Estimated by a model fitted to DFT

compound	theory	W_sep [J m⁻²]
film of orthorhombic YGe(010) on hexagonal Hf5Ge3(10-11)	estimated r²SCAN+rVV10	2.65